Calculated results with some random noise added

approximate HSE06 run on beta-Si3N4, P at a site normally held by Si as a nearest neighbour of one P atom in place of a host Si atom finished: transition level above valence band (+2/0) = 2.74 eV
approximate HSE06 run on fluorite CaF2, complex of a vacancy on the Ca sublattice and the O_F substitutional defect at nearest-neighbour separation (remark: O_F–v_Ca(+1) can rearrange into a lower defect; the host may rearrange around O_F–v_Ca(+1); the host may rearrange around O_F–v_Ca(-1); O_F–v_Ca can rearrange into a lower defect) finished: E_C − ε(+1/-1) = 7.17 eV
approximate HSE06 run on c-BAs, 1NN complex of one As atom in place of a host B atom with a single H interstitial finished: transition level for +1/0 relative to the VBM = 1.65 eV
approximate HSE06 run on Hf0.5Zr0.5O2 in hafnia's polar orthorhombic form, with Hf and Zr in alternate (001) planes, Al_Zr substitutional defect with Al substituting for Zr as its nearest neighbour finished: fixed-charge binding energy (q = -2) = 0.72 eV
approximate HSE06 run on alpha-quartz SiO2, nearest-neighbor pair of a vacancy on the O site and Al substituting for Si finished: complex binding energy, Al_Si(-1) + v_O(+2) → Al_Si–v_O(+1) = 2.69 eV
approximate r2SCAN run on YOF, Li_i(+1), rhombohedral (remark: The lowest form's or the saddle's largest moves, in the smaller cell and then in HSE06, add up to over 0.8 Å, so HSE06's value is less sure) finished: long-range migration barrier (within the (0 0 1) plane) = 2.16 eV
approximate HSE06 run on monoclinic ZrO2 (P21/c), substitutional Al on the Zr sublattice paired with a Ta atom occupying a Zr site finished: complex binding energy for total charge -1 = 0.2 eV
approximate HSE06 run on cubic In2O3, nearest-neighbor pair of a H atom at an interstitial site and a vacant O site (remark: the atom fills the vacancy) finished: charge-conserving binding energy for v_O(+1) + H_i(+1) + e⁻ → v_O–H_i(+1) = 0.81 eV
approximate r2SCAN run on bixbyite Y2O3, interstitial Al atoms [+3] finished: migration energy (in all three dimensions) = 1.89 eV
approximate r2SCAN run on LaAlO3 (R-3c), Pt migration by the interstitial mechanism, rhombohedral, charge 0 finished: hopping barrier for long-range diffusion (in all three dimensions) = 1.33 eV
approximate HSE06 run on crystalline InGaZnO4, with Ga and Zn ordered in rows, complex of Hf in place of one In atom and Sn on the In site finished: binding energy for all-neutral constituents = -0.47 eV
approximate HSE06 run on zinc-blende ZnSe (F-43m), Al on Zn's site next to Li on Zn's site finished: binding energy, neutral complex from neutral partners = 2.52 eV
approximate HSE06 run on cubic GaP, single Zn atom replacing Ga directly beside one Si atom in place of a host Ga atom finished: binding energy at E_F = the valence band's top = 0.42 eV
approximate HSE06 run on Si2N2O (Cmc21), F occupying one O site directly beside the O vacancy finished: binding energy of the pair in charge state -1 = 0.01 eV
approximate r2SCAN run on Sc2O3 (Ia-3), mobile interstitial Ca with charge +2, bixbyite finished: migration barrier (in all three dimensions) = 2.33 eV
approximate HSE06 run on diamond cubic Si (Fd-3m), nearest-neighbour pair of Sn at a site normally held by Si and S substituting for Si finished: neutral binding energy = 0.16 eV